## amorphous zirconium tantalum titanium oxide (Ta/(Zr+Ta+Ti) = 0.25, Ti/(Zr+Ta+Ti) = 0.2)
ML-r2SCAN with HSE06's shift results
remark: a learned potential made the glass; this method failed a lab check
estimated Tauc optical gap: 4.44 eV

## amorphous zirconium aluminum hafnium oxide (Al/(Zr+Al+Hf) = 0.29, Hf/(Zr+Al+Hf) = 0.27)
ML-r2SCAN with HSE06's shift results
remark: a learned potential made the glass; this method failed a lab check
estimated Tauc optical gap: 5.31 eV

## amorphous hafnium aluminum strontium oxide (Al/(Hf+Al+Sr) = 0.35, Sr/(Hf+Al+Sr) = 0.13)
ML-r2SCAN with HSE06's shift results
remark: a learned potential made the glass; this method failed a lab check
estimated Tauc optical gap: 5.68 eV

## amorphous silicon lithium boron oxide (Si0.77Li0.18B0.05O1.705)
ML-r2SCAN with HSE06's shift results
remark: a learned potential made the glass; this method failed a lab check
estimated Tauc optical gap: 7.33 eV

## amorphous zirconium lanthanum hafnium oxide (La/(Zr+La+Hf) = 0.39, Hf/(Zr+La+Hf) = 0.2)
ML-r2SCAN with HSE06's shift results
remark: a learned potential made the glass; this method failed a lab check
estimated Tauc optical gap: 5.26 eV

## amorphous phosphorus hafnium titanium oxide (Hf/(P+Hf+Ti) = 0.34, Ti/(P+Hf+Ti) = 0.29)
ML-r2SCAN with HSE06's shift results
remark: a learned potential made the glass; this method failed a lab check
estimated Tauc optical gap: 4.37 eV

## amorphous germanium bismuth phosphorus oxide (Ge0.9Bi0.08P0.02O1.97)
ML-r2SCAN with HSE06's shift results
remark: a learned potential made the glass; this method failed a lab check
estimated Tauc optical gap: 4.85 eV

## amorphous Co53Hf47 oxide
ML-r2SCAN with HSE06's shift results
remark: a learned potential made the glass; this method failed a lab check
estimated Tauc optical gap: 4.12 eV

## a-Te-Ge-Sn-Sb (26 at.% Ge, 23 at.% Sn and 18 at.% Sb, balance Te)
ML-r2SCAN with HSE06's shift results
remark: a learned potential made the glass; this method failed a lab check
estimated Tauc optical gap: 0.27 eV

## a-Ti-Ge-Se (25 at.% Ge and 22 at.% Se, balance Ti)
ML-r2SCAN with HSE06's shift results
remark: a learned potential made the glass; this method failed a lab check
estimated Tauc optical gap: 2.58 eV

## a-Ti-Se-Sb (36 at.% Se and 17 at.% Sb, balance Ti)
ML-r2SCAN with HSE06's shift results
remark: a learned potential made the glass; this method failed a lab check
estimated Tauc optical gap: 1.96 eV

## a-SiMgON (33.2 at.% Si, 3.7 at.% Mg, 49.2 at.% O and 13.9 at.% N)
ML-r2SCAN with HSE06's shift results
remark: a learned potential made the glass; this method failed a lab check
estimated Tauc optical gap: 5.76 eV

## a-AlSiSrON (31.4 at.% Al, 9.9 at.% Si, 5.6 at.% Sr, 14.3 at.% O and 38.8 at.% N)
ML-r2SCAN with HSE06's shift results
remark: a learned potential made the glass; this method failed a lab check
estimated Tauc optical gap: 4.12 eV

## amorphous tin indium silicon zinc oxide (In/(Sn+In+Si+Zn) = 0.28, Si/(Sn+In+Si+Zn) = 0.19, Zn/(Sn+In+Si+Zn) = 0.07)
ML-r2SCAN with HSE06's shift results
remark: a learned potential made the glass; this method failed a lab check
estimated Tauc optical gap: 2.66 eV

## amorphous Ga88Al12 oxide
ML-r2SCAN with HSE06's shift results
remark: a learned potential made the glass; this method failed a lab check
estimated Tauc optical gap: 3.46 eV

## a-Si-Se-Te (33 at.% Se and 30 at.% Te, balance Si)
ML-r2SCAN with HSE06's shift results
remark: a learned potential made the glass; this method failed a lab check
estimated Tauc optical gap: 1.71 eV

## amorphous Ti57Al28Nb15 oxide
ML-r2SCAN with HSE06's shift results
remark: a learned potential made the glass; this method failed a lab check
estimated Tauc optical gap: 4.11 eV

## amorphous Mg62La31Zr7 oxide
ML-r2SCAN with HSE06's shift results
remark: a learned potential made the glass; this method failed a lab check
estimated Tauc optical gap: 5.06 eV

## amorphous zirconium titanium lanthanum oxide (Ti/(Zr+Ti+La) = 0.23, La/(Zr+Ti+La) = 0.15)
ML-r2SCAN with HSE06's shift results
remark: a learned potential made the glass; this method failed a lab check
estimated Tauc optical gap: 4.50 eV

## a-HfYZrON (19.2 at.% Hf, 14.9 at.% Y, 5.1 at.% Zr, 40.8 at.% O and 20.1 at.% N)
ML-r2SCAN with HSE06's shift results
remark: a learned potential made the glass; this method failed a lab check
estimated Tauc optical gap: 3.51 eV

## a-ZrAlLaON (14.7 at.% Zr, 14.3 at.% Al, 9.7 at.% La, 53.4 at.% O and 8 at.% N)
ML-r2SCAN with HSE06's shift results
remark: a learned potential made the glass; this method failed a lab check
estimated Tauc optical gap: 4.17 eV

## amorphous lanthanum tantalum oxide (Ta/(La+Ta) = 0.34)
ML-r2SCAN with HSE06's shift results
remark: a learned potential made the glass; this method failed a lab check
estimated Tauc optical gap: 5.14 eV

## a-Sb-P-Se (26 at.% P and 14 at.% Se, balance Sb)
ML-r2SCAN with HSE06's shift results
remark: a learned potential made the glass; this method failed a lab check
estimated Tauc optical gap: 0.27 eV

## amorphous Ir68Ti32 oxide
ML-r2SCAN with HSE06's shift results
remark: a learned potential made the glass; this method failed a lab check
estimated Tauc optical gap: 3.65 eV